These calculated values have been blurred a little, so none is exact

approximate HSE06 gives N substituting for O next to Y replacing a Hf atom in monoclinic HfO2 (remark: the host may rearrange around N_O–Y_Hf(+2)) a transition level below conduction band (+3/+2) of 3.74 eV.